# Learned estimates of DFT results for materials that may not exist

| Compound | Space group | System | Functional | Enthalpy of solution from the pure element [eV] |
|---|---|---|---|---|
| Ag | Fm-3m | dilute Ga solute | ML-r2SCAN | -0.03 |